Estimates from a network trained on simulations (not calculations)

With ML-r2SCAN, we obtain for orthorhombic strontium zinc bismuth phosphide Sr₂ZnBiP (Cmc2₁) a predicted band gap of 0.37 eV.
With ML-r2SCAN, we obtain for trigonal palladium gold lutetium sulfide PdAuLu₂S₄ (P3̄m1) a predicted band gap of 0.00 eV.